According to ML-DFT-r2SCAN, Nb4Si3(100) surface in No. 62 has a γ_surf of 2.2 J/m2. According to ML-DFT-r2SCAN, ScRu2Bi in No. 225 has a ρ(300 K) of 22 μΩ-cm.